These calculated values have been blurred a little, so none is exact

compound	space group	case	functional	remark	3D migration barrier [eV]
zinc-blende cadmium(II) telluride	F-43m, No. 216	interstitial bromine diffusion, q = +1	approximate DFT-HSE06	-	0.04
bixbyite yttrium sesquioxide	Ia-3, No. 206	interstitial tantalum diffusion, q = +2, unpaired electrons: 3	approximate DFT-r2SCAN	If the spin changes on the way, to 1 unpaired electrons, the barrier in r2SCAN could be as low as 2.12 eV; If the spin changes on the way, to 1 unpaired electrons, the barrier in HSE06 could be as low as 2.26 eV	2.55